Within ML-r2SCANh, Cr3GaCoAgS8 (space group P21) is found to have a heat of formation of -0.85 eV per atom. Within ML-r2SCAN, Sm<sub>5</sub>GdN<sub>4</sub> (space group R-3m) is found to have a heat of formation of -1.37 eV per atom. GaPd in contact with ZrO<sub>2</sub> was studied in ML-r2SCAN (remark: a learned potential made the glass), where its ideal work of separation with unrelaxed surfaces equals 0.88 J/m^2. Within ML-HSE06, on the structure from r2SCAN+U, lithium manganate(V) (space group Pnma) is found to have a high-frequency relative permittivity of 3.17. Fr<sub>2</sub>NaMoF<sub>6</sub> (space group Fm-3m) was studied in ML-HSE06, where its predicted band-gap energy equals 4.41 eV. an AgGaSe<sub>2</sub>(101) [I-42d]/KDyS<sub>2</sub>(10-14) [R-3m] heterostructure was studied in ML-r2SCAN+rVV10 with HSE06 band edges (remark: 4f levels left out), where its valence band lineup (AgGaSe<sub>2</sub> measured from KDyS<sub>2</sub>) equals 0.68 eV. The (150) surface of Ba2SbN3 (space group Cmc21) was studied in ML-r2SCAN, where its ionization energy equals 2.52 eV. Mg<sub>2</sub>Zn<sub>4</sub>CdTe<sub>7</sub> (space group I-4) was studied in ML-r2SCAN+rVV10 (remark: without LO-TO splitting), where its highest-frequency Γ mode without LO–TO splitting equals 264 cm-1. Within ML-r2SCAN, EuZn<sub>13</sub>(100) surface (space group Fm-3c) is found to have an electron work function of 3.73 eV. a-Si<sub>18</sub>As<sub>21</sub>Se<sub>20</sub>S<sub>41</sub> was studied in an ML model of a learned potential, where its mass density (ρ) equals 2.68 g cm⁻³. NaLi<sub>3</sub>S<sub>2</sub> (space group P-3m1) was studied in ML-r2SCAN, where its bulk modulus equals 39.2 GPa. CdZn<sub>4</sub>Se<sub>5</sub>(100) surface (space group I-4m2) was studied in ML-r2SCAN, where its ionization energy equals 5.98 eV.